compound	symmetry	case	functional	remark	result
ZrN/a-Al2O3	-	-	ML-r2SCAN	a learned potential made the glass; this method failed a lab check	effective gate work function φm,eff 3.26 eV
In33ScY2N36	Pmc2_1, no. 26	interchange of one Y atom and one In atom, charge: 0	ML-r2SCAN	-	formation energy of a close antisite pair 0.12 eV
Sr24Sb8AsN7	P63/mmc	-	ML-HSE06	-	estimated VBM–CBM gap 1.36 eV
Rh (100)/monolayer Bi2Te3 contact	-	-	ML-r2SCAN+rVV10	-	work of separation without relaxation 3.07 J/m^2
(110)-oriented K2ZrSi3O9·H2O surface	P2_12_12_1, no. 19	-	an ML model of the study of adsorption in HSE06 (starting from r2SCAN's structures)	-	Ead of H using HSE06 0.66 eV
(001)-oriented Rh4SnCu3Sc5 surface	I-42m, no. 121	-	ML-r2SCAN	-	WF 3.99 eV
(10-11)-oriented NbLiF6 surface	R-3, no. 148	from the bulk band edges	ML-r2SCAN	-	E_vac − E_VBM 10.96 eV
Cu2AgPS4	Pmn2_1, no. 31	Cl-for-S substitution (ClS), in the growth that favours it most	ML-r2SCAN with HSE06 band edges	further charges may be stable	formation energy for EF in the middle of the band gap 1.36 eV
Ni5Al5SrBaS4	I4/mmm, no. 139	-	ML-r2SCAN+rVV10	-	enthalpy of formation -1.05 eV per atom
Mn3Sc3Ge2Si	P-62m, no. 189	-	ML-r2SCAN	-	shear modulus μ 72 GPa
palladium containing dissolved oxygen at 850 kelvin	-	-	ML-r2SCAN	-	ΔG_seg (bulk → GB) -0.50 eV
amorphous As11Al66S23	-	-	ML-r2SCAN+rVV10	a learned potential made the glass	formation energy -0.38 eV per atom